ML-r2SCAN+rVV10 with HSE06 band edges predicts that the interface between K(110) and BiOCl(001) (matlockite structure) has an n-type barrier height of -0.4 eV.